Surrogate-model predictions for materials that may not exist (not simulated directly).

ML-HSE06 with spin–orbit coupling run on junction between Ge0.875Si0.125 and Ge0.5625Si0.4375 on a (001) Si0.9375Ge0.0625 substrate (remark: this method failed a lab check) finished: valence band offset ΔE_v (positive if lower in Si0.4375Ge0.5625) = 0.3 eV
ML-HSE06 with spin–orbit coupling run on junction between In0.4375Al0.5625As0.75P0.25 and GaSb0.375As0.625 on a (110) In0.8125Al0.1875As substrate (remark: this method failed a lab check) finished: valence band offset ΔE_v (positive if lower in GaAs0.625Sb0.375) = -0.7 eV
ML-HSE06 with spin–orbit coupling run on junction between In0.1875Al0.125Ga0.6875As and In0.1875Al0.8125As0.5P0.5 on a (001) GaAs substrate (remark: this method failed a lab check) finished: valence band offset ΔE_v (positive if lower in In0.1875Al0.8125As0.5P0.5) = 0.7 eV
ML-HSE06 with spin–orbit coupling run on Hg0.3125Zn0.5Mg0.1875Se/GaAs on In0.125Al0.8125Ga0.0625As0.0625P0.9375(001) (remark: this method failed a lab check) finished: valence band offset ΔE_v (positive if lower in GaAs) = -0.6 eV
ML-HSE06 with spin–orbit coupling run on junction between GaP0.75As0.25 and Al0.9375In0.0625P on a (110) GaAs substrate (remark: this method failed a lab check) finished: valence band offset ΔE_v (positive if lower in In0.0625Al0.9375P) = 0.7 eV
ML-HSE06 with spin–orbit coupling run on junction between Ga0.375In0.625As and Al0.625Ga0.375As0.5Sb0.5 on a (001) GaAs substrate (remark: this method failed a lab check) finished: valence band offset ΔE_v (positive if lower in Al0.625Ga0.375As0.5Sb0.5) = -0.2 eV
ML-HSE06 with spin–orbit coupling run on ZnS/Si0.25Ge0.75 on AlAs0.625P0.375(001) (remark: this method failed a lab check) finished: valence band offset ΔE_v (positive if lower in Si0.25Ge0.75) = -1.8 eV
ML-HSE06 with spin–orbit coupling run on Al0.375Ga0.625As/InAs0.0625P0.9375 on InP(001) (remark: this method failed a lab check) finished: valence band offset ΔE_v (positive if lower in InAs0.0625P0.9375) = 0.4 eV